Mg2Sc8AgBPd6 (Fmm2), (131)-oriented surface; ML-BEEF-vdW, on RPBE's structures; O adsorption energy (BEEF-vdW) -2.97 eV
Sn2Co7 (P21/m), (001)-oriented surface; ML-DFT (r2SCAN); r2SCAN-calculated fluorine adsorption energy ΔE_F 0.01 eV
AuGe (Cmcm), (010)-oriented surface; ML-RPBE; RPBE Ead(CO) -0.06 eV
Sc6C5N (C2/m), (131)-oriented surface; ML-RPBE; DFT-RPBE adsorption energy E_ads of H -1.31 eV